# Neural-network predictions for real and hypothetical materials

We ran ML-r²SCAN on Sr2Pt (I4/mcm) and found that its estimated band gap is 0.00 eV.

We ran ML-r²SCAN on germanium diarsenide (Pbam) and found that its electronic permittivity by r2SCAN is 12.0.

When Sr7ZnIr2O12 (R32) is calculated with ML-r²SCAN+U, the shear modulus is 50 GPa.

We ran ML-HSE06 on Mg3MoN4 (P63mc) and found that its energy of formation is -0.81 eV/atom.